Surrogate-model predictions

Within estimated r²SCAN+rVV10, HfRu (110) on Pd₂Si (0001) is found to have a work of interfacial separation of 3.8 J/m^2.
Fm-3m MgO(100) on Pm-3m ScF3(110) was studied in estimated r²SCAN+rVV10, where its work of interfacial separation equals 0.5 J/m^2.
Cmcm FeAl6(100) on P63/mmc C(0001) was studied in estimated r²SCAN+rVV10, where its work of interfacial separation equals 0.3 J/m^2.
CaAg (010) on Th₂N₂Te (103) was studied in estimated r²SCAN+rVV10 (remark: this method failed a lab check: work of separation), where its work of interfacial separation equals 1.1 J/m^2.
Ti (0001) on Sr₂SnS₄ (100) was studied in estimated r²SCAN+rVV10 (remark: this method failed a lab check: work of separation), where its work of interfacial separation equals 2.4 J/m^2.
V (110) on NiSi₂ (110) was studied in estimated r²SCAN+rVV10, where its work of interfacial separation equals 4.3 J/m^2.
Within estimated r²SCAN+rVV10, RbCl (100) on HfSe₂ (0001) is found to have a work of interfacial separation of 0.2 J/m^2.
Fm-3m ThO2(110) on Pm-3m Ca3SnO(110) was studied in estimated r²SCAN+rVV10, where its work of interfacial separation equals 1.5 J/m^2.
Within estimated r²SCAN+rVV10, ZrSiSe (001) on HfS₂ (0001) (remark: this method failed a lab check: work of separation) is found to have a work of interfacial separation of 0.3 J/m^2.
NdZn (100) on bcc W (100) was studied in estimated r²SCAN+rVV10, where its work of interfacial separation equals 4 J/m^2.
LaSn₃ (110) on Cr₂AlC (0001) was studied in estimated r²SCAN+rVV10, where its work of interfacial separation equals 3.2 J/m^2.
Os(0001) on Li2O(111) (antifluorite structure) was studied in estimated r²SCAN+rVV10 (remark: this method failed a lab check: a work of adhesion's change between two substrates), where its work of separation (WoS) equals 0.8 J/m^2.